Estimates for ideal, clean interfaces

formula, theory, work of separation [J/m²]
cubic CuS2 (100)/tetragonal Y2BiO2 (001), ML-estimated r2SCAN+rVV10, 2.99
monoclinic Nb2Se3 (10-1)/hexagonal Ti3Se4 (10-10), ML-estimated r2SCAN+rVV10, 1.6
cubic Nb (110)/trigonal Co2AlSi2 (01-11), ML-estimated r2SCAN+rVV10, 3.83
orthorhombic Pt3Ge2 (100)/tetragonal Pt2Si (101), ML-estimated r2SCAN+rVV10, 2.87